compound	space group	functional	predicted VBM–CBM gap [eV]
Al5As2PO3	Pmm2	ML-r2SCAN meta-GGA	1.61
Mg4AsS3	P6_3/mmc	ML-r2SCAN meta-GGA	0.00
NaLuCu2F8	P1	ML-r²SCAN+U	2.98
HfCu2Te6Mo9As8	P1	ML-r²SCAN+rVV10	0.00
Cs4NiPtAs4	Pnnm	ML-r2SCAN meta-GGA	0.69
KNbWO6	Ima2	ML-r²SCAN+rVV10	3.53
La5RhSb2	Pnma	ML-r2SCAN meta-GGA	0.00
Ge2AsTe3	Immm	ML-r²SCAN+rVV10	0.00